Formula, Space group, System, Functional, Remark, Result
monolayer Bi2Se3 on Ca2N, -, -, ML-r2SCAN+rVV10, -, unrelaxed W_sep 2.8 J/m²
CaCd₇H₁₆F₃₂, #42, -, ML-r2SCAN, -, m_e* 0.6 m_e
Gd(MoO₃)I, #62, -, ML-r2SCAN, -, formation energy -2.5 eV per atom
BaCa₂SbAs, #99, vacancy on the Ca sublattice, ML-r2SCAN+rVV10 with HSE06 band edges, further charges may be stable, transition level ε(0/+) measured from the VBM 0.4 eV
intermetallic La₅Rh₃In₂(1 1 0) slab, #199, -, an ML model of the study of adsorption in HSE06 (starting from r2SCAN's structures), -, E_ads(H) from HSE06 -0.8 eV
Gd2Si2O7, C2/m, "neutral Si vacancy, Si-rich", ML-r2SCAN, -, formation enthalpy 14.0 eV
nickel chromium oxide NiCr₁₅O₂₄, #69, "neutral vacancy on the O sublattice, O-rich growth conditions", ML-r2SCAN+U, -, formation enthalpy 4.6 eV
calcium magnesium antimonide CaMg₂Sb₂, #164, vacancy on the Ca sublattice, ML-r2SCAN with HSE06 band edges, further charges may be stable, transition level ε(−/0) measured from the VBM 0.0 eV
CsLaSiO₄, #33, Al-for-Si substitution, ML-r2SCAN with HSE06 band edges, further charges may be stable, transition level ε(−/0) measured from the VBM 1.3 eV
GaSb/InAlAs (50% In) grown on AlAs₀.₂₅Sb₀.₇₅(001), -, -, ML-HSE06+SOC, this method failed a lab check, conduction band discontinuity ΔE_c (positive if higher in the second layer) -0.4 eV
"SiO₂/HfO₂ (amorphous, oxide dipole layer with Sm/Bi = 75/25)", -, -, ML-r2SCAN, a learned potential made the glass; this method failed a lab check; the HfO2 is largely crystalline, shift in threshold voltage -0.60 V
Cmce Ba5Sb4(100) on C2/m Zn2V2O7(110), -, -, ML-r2SCAN+rVV10 with HSE06 band edges, -, valence band discontinuity ΔE_v (positive if higher in the film) 3.0 eV